Surrogate-model predictions

crystal; functional; remark; result
Fm-3m ErSb (100)/P-1 In4Sn3O12 (001); estimated r2SCAN+rVV10; this method failed a lab check: work of separation; work of interfacial separation 1.69 J/m²
Tl (0001) in contact with WB (112) (α-MoB type); estimated r2SCAN+rVV10; this method has passed no lab check, and failed one on pairs that react; work of separation (WoS) 1.49 J/m²
I41/amd Sn (101)/Fm-3m Au (110); estimated r2SCAN+rVV10; -; work of interfacial separation 1.94 J/m²
P63/mmc Ti3Al (0001)/P-3m1 Pd3P2S8 (0001); estimated r2SCAN+rVV10; this method failed a lab check: work of separation; work of interfacial separation 1.53 J/m²
P-3m1 Ta2C(10-10) on P42/mnm GeO2(100); estimated r2SCAN+rVV10; this method failed a lab check: work of separation; work of interfacial separation 4.65 J/m²
P6/mmm HfB2 (10-11)/P63/mcm Hf5Ge3 (10-10); estimated r2SCAN+rVV10; -; work of interfacial separation 4.25 J/m²
Be(0001) on Sr-ended SrZrO3(010) (orthorhombic perovskite structure); estimated r2SCAN+rVV10; this method failed a lab check: a work of adhesion's change between two substrates; work of separation (WoS) 1.02 J/m²
Pm-3m SrTl(110) on P3121 BaZnO2(01-12); estimated r2SCAN+rVV10; this method failed a lab check: work of separation; work of interfacial separation 1.42 J/m²
R-3c AlF3 (11-20)/Pm-3m CsCl (110); estimated r2SCAN+rVV10; -; work of interfacial separation 0.31 J/m²
P21/m HfTe3 (001)/Pbam Bi2Al4O9 (100); estimated r2SCAN+rVV10; this method failed a lab check: work of separation; work of interfacial separation 0.25 J/m²
Fm-3m Pt (111)/F-43m AlSb (111)B; estimated r2SCAN+rVV10; this method failed a lab check: work of separation; work of interfacial separation 3.45 J/m²
P-3m1 PtTe2 (0001)/F-43m BeS (111)B; estimated r2SCAN+rVV10; this method failed a lab check: work of separation; work of interfacial separation 0.38 J/m²
R3c BiFeO3 (11-20)/P-4m2 HgCdTe2 (100) [zincblende (110)]; estimated r2SCAN+rVV10; -; work of interfacial separation 0.57 J/m²
Fm-3m LiF (100)/R3m InSe (0001); estimated r2SCAN+rVV10; -; work of interfacial separation 0.22 J/m²
Fm-3m Ir (111)/I4/mmm MoSi2 (101); estimated r2SCAN+rVV10; -; work of interfacial separation 4.84 J/m²
P6/mmm ZrB2(11-20) on R-3m Sr3V2O8(01-12); estimated r2SCAN+rVV10; this method failed a lab check: work of separation; work of interfacial separation 1.96 J/m²
Sn(100) on W2B(101) (CuAl2 structure); estimated r2SCAN+rVV10; this method has passed no lab check, and failed one on pairs that react; work of separation (WoS) 2.92 J/m²
Pt (111) in contact with Ga2O3 (11−20) (corundum structure); estimated r2SCAN+rVV10; this method failed a lab check: a work of adhesion's change between two substrates; work of separation (WoS) 1.59 J/m²
CuZn(110) on WSi2(110) (molybdenum disilicide structure); estimated r2SCAN+rVV10; this method has passed no lab check, and failed one on pairs that react; work of separation (WoS) 2.93 J/m²
Im-3m Na (110)/Pm-3m ScAl3 (111); estimated r2SCAN+rVV10; -; work of interfacial separation 0.98 J/m²
I4/mcm CuAl2(110) on Pm-3m Ni3Si(111); estimated r2SCAN+rVV10; -; work of interfacial separation 3.93 J/m²
Im-3m V(110) on C2/m As2Te3(201); estimated r2SCAN+rVV10; this method failed a lab check: work of separation; work of interfacial separation 3.12 J/m²
R-3m PdCoO2(01-12) on C2/c BiO2(111); estimated r2SCAN+rVV10; this method failed a lab check: work of separation; work of interfacial separation 1.87 J/m²
I4/mcm Pt3Ge (112)/P6/mmm NbAu2 (10-10); estimated r2SCAN+rVV10; -; work of interfacial separation 4.66 J/m²